Estimated by a model fitted to DFT

- monoclinic ZrO2 (P21/c), P on O's site next to a vacancy of O: estimated HSE06 hybrid DFT pairing energy (neutral pair from neutral constituents, energy cost of separating the pair) 2.56 eV